This document contains no calculations or measurements, only machine-learned estimates of what each named method would give. Some random noise has been added.

Turning to Si on a host lattice site at the plane of contact between LaPt2 and Ge(111) (remark: an idealized interface), the ML-r2SCAN interface segregation energy amounts to -0.26 eV.
Modelling Be on a host lattice site sitting between the YGe film and the Si(110) surface (remark: an idealized interface) with ML-r2SCAN, one finds that the bulk-to-interface transfer energy (dopant energy at the best interface site minus that in the semiconductor) is -2.3 eV.
With ML-r2SCAN, the segregation energy (final minus initial energy as the dopant leaves the semiconductor interior for the best interface site) for a single O interstitial at the interface of Si(001) with an overlayer of Er (hcp) (remark: an idealized interface) is about -3.42 eV.
The ML-r2SCAN result for the dopant segregation energy (best interface site relative to the semiconductor interior, negative if the interface is preferred) of S on the Si sublattice at the interface between PtGe and Si(001) (remark: an idealized interface) is -1.9 eV.
Based on ML-r2SCAN, the segregation energy per atom (most stable interface position minus a position inside the semiconductor) for one H atom in an interstitial position at the boundary between Si(110) and a film of Ta (remark: an idealized interface) is estimated at about -1.3 eV.
Method: ML-r2SCAN; property: segregation energy (best interface site versus semiconductor bulk, negative values favour pile-up); structure: the Pt_i defect located at the Si(111)/Sc2Pt boundary (remark: an idealized interface); value: -1.0 eV.
Here the interface segregation energy (lowest-energy interface site minus semiconductor bulk site) for the Zn_Si substitutional defect at the interface between amorphous Hf2La2O7 and Si(001) (remark: an idealized interface; a learned potential made the glass) is given by ML-r2SCAN as 0.1 eV.
Modelling an interstitial Ni atom in the interfacial region of Ti (hcp)/SiGe(110) (remark: an idealized interface) with ML-r2SCAN, one finds that the energy of segregation (dopant at the optimal interface site minus dopant in the semiconductor) is -2.6 eV.
Checked the ML-r2SCAN segregation energy (energy change on moving the dopant from inside the semiconductor to its most stable interface site) for Ti3Pt5 on Si(110) with Mg occupying one Si site at the interface (remark: an idealized interface) and got -3.80 eV.
The bulk-to-interface segregation energy for Yb3Si5 on SiGe(001) with Bi on the Si sublattice at the interface (remark: an idealized interface), according to ML-r2SCAN, is -1.4 eV.
As for the F interstitial where Mo3Si meets Ge(001) (remark: an idealized interface), the best-site segregation energy (interface minus semiconductor interior) with ML-r2SCAN comes out at -1.5 eV.
The predicted interface segregation energy (referenced to the dopant inside the semiconductor, negative if the best interface site attracts it) for substitutional Se at the Si(001) face beneath a layer of WGe2 (remark: an idealized interface), using ML-r2SCAN, is -1.7 eV.
When C at a site normally held by Ge at the interface that Ge(111) forms with CoSi2 (remark: an idealized interface) is treated with ML-r2SCAN, the interface segregation energy is 1.0 eV.
Estimated minimum segregation energy (interface minus semiconductor interior, at the most favourable site) for an extra Mn atom between lattice sites at the TiNi2Ga/Ge(110) interface (remark: an idealized interface) (ML-r2SCAN): -2.92 eV.
In the ML-r2SCAN description of the P-on-Si substitution at the SiGe(110) face beneath a layer of Ca (remark: an idealized interface), the dopant segregation energy (best interface site relative to the semiconductor interior, negative if the interface is preferred) is -0.79 eV.
In ML-r2SCAN, the segregation energy (final minus initial energy as the dopant leaves the semiconductor interior for the best interface site) associated with an interface between Ti3Cu4 and Ge(001) containing a substitutional Te atom (remark: an idealized interface) is -2.6 eV.
